Machine-learning estimates for possibly hypothetical materials (not calculations):

Crystal & Symmetry & System & Functional & Remark & Result \\
\hline
tetragonal CoPt$_{5}$As & No. 123 & - & ML-r²SCAN & - & heat of formation -0.2 eV per atom \\
cubic HfReAl$_{2}$ & No. 223 & (110) face & ML-r²SCAN & - & surface energy σ 1.9 J/m^2 \\
Si3H5C3N3O3 & P21/c & - & ML-r2SCAN+rVV10 & - & electron band mass 5 m_e \\
amorphous 68.6HfO$_{2}$-16.3Y$_{2}$O$_{3}$-15.1TiO$_{2}$ (mol%) & - & - & ML-r²SCAN & a learned potential made the glass & static dielectric constant ε$_{0}$ 20 \\
a-As$_{28}$Ge$_{8}$Se$_{30}$S$_{34}$ & - & - & ML-r2SCAN+rVV10 & a learned potential made the glass & mass density 3.6 g/cm3 \\
amorphous 50HfO$_{2}$-43SrO-7ZrO$_{2}$ (mol%) & - & - & ML-r²SCAN & a learned potential made the glass & static dielectric constant ε$_{0}$ 16 \\
monoclinic Mg$_{2}$TaN$_{3}$ & No. 12 & Li dopant on a Mg site (LiMg) & ML-HSE & further charges may be stable & transition level ε(0/-) measured from the VBM 0.0 eV \\
monoclinic Ga$_{3}$AlN$_{4}$ & No. 6 & Mg dopant on an Al site (MgAl) & ML-DD-RSH-CAM & further charges may be stable & transition level ε(0/-) measured from the VBM 0.7 eV \\
tetragonal YLaAs$_{2}$ & No. 139 & - & ML-r²SCAN & - & shear modulus G 49 GPa \\
largely disordered In3Ca on amorphous HfSiO4 & - & - & ML-r²SCAN & a learned potential made the glass & work of separation W$_{sep}$ without relaxation 1.5 J/m^2 \\
Zn3ZrC2N6 & Cmc21 & - & ML-r2SCANh & - & static ε$_{r}$ 13 \\
a-Si$_{21}$Ge$_{8}$Te$_{71}$ & - & - & ML-r2SCAN with HSE06's shift & a learned potential made the glass; this method failed a lab check & estimated Tauc band gap 0.9 eV \\
a-Si$_{37}$Se$_{63}$ & - & - & an ML model of a learned potential & - & mass density 3.0 g/cm3 \\
orthorhombic Ra$_{2}$CaPm$_{2}$O$_{6}$ & No. 25 & at 300 K & ML-r²SCAN & - & phonon thermal conductivity of the isotopically pure crystal 2.1 W/m-K \\
trigonal YCrTeO$_{6}$ & No. 163 & - & ML-r2SCANh & - & heat of formation -2.4 eV per atom \\
monoclinic CoU$_{2}$S$_{5}$ & No. 15 & (001) face & an ML model of the study of adsorption in HSE06+D4 (starting from r2SCAN+rVV10's structures) & - & HSE06+D4 adsorption energy of hydrogen 0.0 eV \\
hexagonal RbZr$_{2}$O$_{2}$N & No. 194 & - & ML-r²SCAN & - & estimated bandgap energy 0.0 eV \\
orthorhombic Pd$_{3}$Cu$_{5}$ & No. 65 & - & ML-GGA-PBEsol & - & estimated bandgap energy 0.0 eV \\
Cmcm CaPtO3(001) on Pm-3m Mg3NF3(100) & - & - & ML-r2SCAN+rVV10 & this method failed a lab check & interface separation energy 1.4 J/m^2 \\
tetragonal CuMg$_{2}$GeSe$_{4}$ & No. 121 & (102) face & an ML model of the study of adsorption in HSE06 (starting from r2SCAN's structures) & - & fluorine adsorption energy calculated with the HSE06 hybrid functional -0.8 eV \\
Nb(110)/LiNbO$_{3}$(11−20) (lithium niobate type) & - & - & ML-r2SCAN+rVV10 & this method failed a lab check & work of interfacial separation per unit area 2.5 J/m^2 \\
film of YGe(010) on α-W(110), coincidence cell 2 & - & - & ML-r2SCAN+rVV10 & this method failed a lab check & interface separation energy 2.9 J/m^2 \\
BaLiAs & P63/mmc & (10-12) surface & ML-RPBE & - & RPBE adsorption energy of N 0.9 eV \\
orthorhombic Li$_{2}$MnP$_{4}$O$_{12}$ & No. 62 & - & ML-r2SCAN+U and HSE06 & - & static ε$_{r}$ 6.0 \\
Ir2Si on AlP(001) & - & - & ML-r²SCAN & - & specific interface energy γ$_{i}$ 0.7 J/m^2 \\
BaSnO$_{3}$(100)/orthorhombic Nd$_{2}$O$_{3}$(010) interface & - & - & ML-r2SCAN+rVV10 with HSE06 band edges & 4f levels left out & valence band discontinuity ΔE$_{v}$ (positive if higher in BaSnO$_{3}$) -0.8 eV \\
MgB$_{9}$N(0001)/Ca$_{2}$Si(001) interface, coincidence cell 2 & - & - & ML-r2SCAN+rVV10 with HSE06 band edges & - & valence band discontinuity ΔE$_{v}$ (positive if higher in MgB$_{9}$N) -1.1 eV \\
trigonal ZrSeS & No. 164 & (11-20) face & ML-r2SCAN+rVV10 & - & surface energy σ 0.8 J/m^2 \\
Pb(111)/Hf-terminated SrHfO$_{3}$(101) (orthorhombic perovskite type) & - & - & ML-r2SCAN+rVV10 & this method failed a lab check & work of interfacial separation per unit area 0.6 J/m^2 \\
rhombohedral Ba$_{6}$Mn$_{3}$SeO$_{12}$ & No. 155 & - & ML-r2SCAN+U & - & bulk modulus 86 GPa \\
triclinic CsNa$_{2}$MnO$_{4}$ & No. 2 & - & ML-HSE & - & ε$_{∞}$ 2.9 \\
monoclinic TcCCl$_{7}$ & No. 14 & (001) face & ML-r²SCAN & - & IP 7.3 eV \\